Machine-learning estimates, not calculations

- P63/mmc Re(10-10)/R-3m TlBiTe2(0001) junction: estimated r2SCAN+rVV10 (remark: this method failed a lab check: work of separation) work of separation 1.18 J/m²
- P-3m1 TiS2(0001)/I4/m Ba2CaWO6(101) junction: estimated r2SCAN+rVV10 work of separation 0.61 J/m²
- Cmcm YGe3(010) on P21/c Pt5Se4(001): estimated r2SCAN+rVV10 work of separation 2.45 J/m²
- Pnma SrNbO3(100)/I4/mmm K2HgO2(001) junction: estimated r2SCAN+rVV10 (remark: this method failed a lab check: work of separation) work of separation 0.63 J/m²
- I-42m Cu2ZnGeS4(001) on Fm-3m CdO(100): estimated r2SCAN+rVV10 work of separation 0.77 J/m²
- Fm-3m Rh(111)/P-421c Pd4Se(100) junction: estimated r2SCAN+rVV10 work of separation 3.57 J/m²
- R-3 Mo3Te4(10-11)/Pmmn Cu3Ge(001) junction: estimated r2SCAN+rVV10 work of separation 1.07 J/m²
- F-43m BAs(111)A/P-3m1 CaCd2As2(0001) junction: estimated r2SCAN+rVV10 work of separation 0.49 J/m²
- P4132 Mo3Al2C(100) on Pm-3m Pd3Sn(111): estimated r2SCAN+rVV10 work of separation 3.24 J/m²
- Aea2 Si2CN4(100) on Pm-3m CsHgF3(100): estimated r2SCAN+rVV10 work of separation 1.88 J/m²
- Pm-3m AuZn(100)/Pm-3n Nb3Au(100) junction: estimated r2SCAN+rVV10 work of separation 3.63 J/m²
- Fd-3m LuRh2(111)/R-3c NaNO3(0001) junction: estimated r2SCAN+rVV10 (remark: this method failed a lab check: work of separation) work of separation 2.29 J/m²
- Fd-3m YNi2(100) on Pm-3m YAg(100): estimated r2SCAN+rVV10 work of separation 3.08 J/m²
- Pm-3m TbMg(111)/P21/m ZrSe3(001) junction: estimated r2SCAN+rVV10 (remark: this method failed a lab check: work of separation) work of separation 2.5 J/m²
- C2/m Sr2Ru3O10(10-1)/Pnma GeSe(001) junction: estimated r2SCAN+rVV10 (remark: this method failed a lab check: work of separation) work of separation 1.05 J/m²
- Ni(111)/LiGaO2(010) stack: estimated r2SCAN+rVV10 (remark: this method failed a lab check: a work of adhesion's change between two substrates) work of separation 1.58 J/m²
- R-3m RbSmSe2(0001) on C2/c YNbO4(010): estimated r2SCAN+rVV10 work of separation 0.27 J/m²
- I4/mmm Mn2Au(001)/Pnma PbBr2(001) junction: estimated r2SCAN+rVV10 (remark: this method failed a lab check: work of separation) work of separation 0.92 J/m²
- Pm-3m PrCd(110)/P-62m Pd2Si(11-21) junction: estimated r2SCAN+rVV10 work of separation 2.59 J/m²
- Pa-3 SrN2O6(110)/Fd-3m Si(110) junction: estimated r2SCAN+rVV10 work of separation 1.09 J/m²
- Pnma MoGe2(100)/R-3 CrI3(0001) junction: estimated r2SCAN+rVV10 (remark: this method failed a lab check: work of separation) work of separation 0.43 J/m²
- Na(110)/NaCl(001) stack: estimated r2SCAN+rVV10 (remark: this method failed a lab check: a work of adhesion's change between two substrates) work of separation 0.19 J/m²
- Pm-3m ZrRh3(110)/R-3m Ti5Al2C3(0001) junction: estimated r2SCAN+rVV10 work of separation 5.27 J/m²
- P63/mmc VP(10-10)/R-3m NaScO2(0001) junction: estimated r2SCAN+rVV10 (remark: this method failed a lab check: work of separation) work of separation 0.55 J/m²